Learned estimates of DFT results for known or invented materials.

## VFeO4 in Cmcm, V and Fe on each other's sites, charge: 0
ML-r2SCAN+U results
energy to exchange two nearby atoms: 1.9 eV

## Cs2RhU3O12 in R-3m
ML-r²SCAN results
estimated band gap: 0.3 eV

## Ba2CdGe2O7 in P-421m, Ge on Cd's site, in the growth that favours it most
ML-r2SCAN with HSE06 band edges results
remark: further charges may be stable
formation energy with Fermi level in mid gap: -0.7 eV

## RbGaCl4 in P21/c
ML-r2SCAN+rVV10 results
bulk modulus: 12 GPa